Rough figures, taken from calculations and perturbed at random

- TiN (Fm-3m), vacancy-mediated Pd diffusion, rock-salt, on Ti's site, paired with a vacancy of Ti: approximate r2SCAN kinetic barrier to long-range diffusion (in all three dimensions) 2.51 eV
- zinc-blende GaSb, Si_i in the 0 charge state: approximate r2SCAN diffusion barrier (in all three dimensions) 0.25 eV